Surrogate-model predictions for materials that may not exist.

With ML-r2SCAN+rVV10, we obtain for Zn2In4Cu4Te3S7 (Pmc21) a formation energy from the elements of -0.56 eV per atom. Calculations on triclinic NbGaP₂AuS₈ (P-1) with ML-r2SCAN yield a formation energy from the elements of -0.55 eV per atom. With ML-r2SCANh, we obtain for trigonal SrCeHfBeN₄ (P-3) a formation energy from the elements of -1.48 eV per atom. Calculations on orthorhombic Hf₈Ta₂SiC₆N₆ (Cmc2₁) with ML-r2SCAN yield a formation energy from the elements of -1.33 eV per atom. Calculations on monoclinic ZnAl₇Nb₈O₃₁F (Pm) with ML-r2SCAN0 yield a formation energy from the elements of -3.06 eV per atom. With ML-r2SCAN, we obtain for orthorhombic ordered V₃Ge₀.₇₅Sn₀.₂₅ (Pmmm) a formation energy from the elements of -0.29 eV per atom. Calculations on orthorhombic YAu₂Al₄ (Pnma) with ML-r2SCAN yield a formation energy from the elements of -0.64 eV per atom. Calculations on trigonal In₂Si₂Ag₃BiAs₃ (P-3m1) with ML-r2SCAN yield a formation energy from the elements of -0.03 eV per atom. With ML-r2SCAN, we obtain for monoclinic Li₃BaCaVN₄ (Cc) a formation energy from the elements of -1.04 eV per atom. With ML-r2SCAN, we obtain for tetragonal Sc₄Zr₄In (I4/mmm) a formation energy from the elements of -0.09 eV per atom. Calculations on monoclinic C₇H₁₉Cl₂IrOP₂ (Pc) with ML-r2SCAN+rVV10 yield a formation energy from the elements of -0.33 eV per atom. With ML-r2SCAN+rVV10, we obtain for tetragonal YScAs (I4/mmm) a formation energy from the elements of -1.19 eV per atom. With ML-r2SCAN+rVV10, we obtain for tetragonal La₁₅Y₄GeBi₁₁ (I-42d) a formation energy from the elements of -1.02 eV per atom. With ML-r2SCAN+rVV10, we obtain for SrSmPO (P3m1) a formation energy from the elements of -2.40 eV per atom. Calculations on orthorhombic Ca₅In₂ (Ibam) with ML-r2SCAN+rVV10 yield a formation energy from the elements of -0.43 eV per atom. With ML-r2SCAN+rVV10, we obtain for rhombohedral Cr₁₅Nb₁₆WO₈₈ (R3m) a formation energy from the elements of -2.29 eV per atom.